According to ML-r²SCAN with HSE06 band edges, FeB4 on GaSb(001) (remark: this method failed a lab check) has an electron barrier of 0.35 eV.
According to ML-r²SCAN with HSE06 band edges, the interface between YH$_2$ and c-BN(110) (remark: this method failed a lab check) has an electron barrier of 2.49 eV.
According to ML-r²SCAN with HSE06 band edges, the interface between Ba and β-Ga$_2$O$_3$($\bar{2}$01) (remark: this method failed a lab check) has an electron barrier of -0.35 eV.
At the ML-r²SCAN with HSE06 band edges level, the interface between ErSb and InAs(100) (remark: this method failed a lab check; 4f levels left out) shows an electron barrier of -0.50 eV.
According to ML-r²SCAN with HSE06 band edges, ScB12 on InAlP2(001) (remark: this method failed a lab check) has an electron barrier of 0.82 eV.
At the ML-r²SCAN with HSE06 band edges level, MgIn on ZnO(0001) (remark: this method failed a lab check) shows an electron barrier of -0.26 eV.
According to ML-r²SCAN with HSE06 band edges, the interface between ZrW$_2$ and GaP(110) (remark: this method failed a lab check) has an electron barrier of 1.04 eV.
According to ML-r²SCAN with HSE06 band edges, the interface between OsO$_2$ and ZnO(000$\bar{1}$) (remark: this method failed a lab check) has an electron barrier of 1.12 eV.